Learned estimates of DFT results for real and hypothetical materials (not simulated directly)

Formula & Space group & Theory & Result \\
\hline
ScTiTlCuBSe3 & R3m & ML-r2SCAN & plasma energy 1.02 eV \\
LaSc4In7S12 & Imma, No. 74 & ML-r2SCAN+rVV10 & me* 0.77 m_0 \\